Estimates, from a fitted model

Each compound, then its ML-estimated fusion temperature [K]
HoZn4: 1212
Sb3Ru: 1266
Co3Bi2Se2: 1002
Cs6Sb7C3Br21: 549
Ta4Se9Br8 (Pna21): 870
PtNa2Rb6O6: 993
AgGdCl4: 812
HoK3Cl6: 1010